# ML estimates

Calculations on a-Se74As21S5 with ML-r2SCAN+rVV10 (remark: a learned potential made the glass) yield a density of 4.20 g/cm³.

Calculations on amorphous In46Sn43Ga11 oxide with ML-r2SCAN+rVV10 (remark: a learned potential made the glass) yield a density of 6.62 g/cm³.